# ML estimates for real and hypothetical materials

- Pt4W3 (space group I4/mmm): ML-DFT-PBEsol resistivity at 300 K 17.8 μΩ cm
- Zr4Tl2C3 (space group R-3m): ML-DFT (r2SCAN) resistivity at 300 K 23.8 μΩ cm
- C2Fe20GePt12Y4 (space group R3m): ML-DFT (r2SCAN) resistivity at 300 K 72 μΩ cm
- Cu3La8Sc14Y2Zn21 (space group P4/mmm): ML-DFT (r2SCAN) resistivity at 300 K 75 μΩ cm